As$_2$Ba$_2$Cd$_2$O (space group P6$_3$/mmc); ML-HSE06; estimated energy band gap 1.20 eV